Estimates, from a fitted model

# ML-estimated band gap [electron volts]; ML-estimated Young's modulus [GPa]; ML-estimated atomic volume [Å³/atom]; ML-estimated rigidity modulus [GPa]
MoGd6O12 is 3.1 170 14.04 65
Y2Si1.75Ge0.25O7 is 6.7 190 12.42 69
Rb2HfI4Br2 is 2.7 17 39.7 6.8
HgSmKTe3 is 1.6 32 34.3 13
Gd3Ta0.98Sb0.02O7 is 4.5 190 13.66 79
Ga2Na2SiS6 is 3.6 38 22.7 14
Te0.15Ru0.85I3 (#193) is 0.9 22 35.9 8
CsBS2 is 3.8 15 29.4 5.9
GdTlTe3 is 0.50 39 33.0 16
Hg3Na2S3O10 is 3.9 39 15.41 15
Au1.08Cu0.72S is 1.6 37 18.84 14
Rb0.5Li0.5CoO2 is 1.4 100 12.86 37
NaBSe2 is 2.8 22 23.3 9
R-3m La0.99Pr0.01OF is 5.9 150 16.02 55
Ba4.92Pb0.08Mo2O10 is 1.6 80 16.95 31
Cs2SeI6 is 1.3 15 42.6 5.7